Compound  Space group  Functional  Effective d_33 along the optimum direction [pC/N]
BiInO3  R3m  ML-r2SCAN  65.6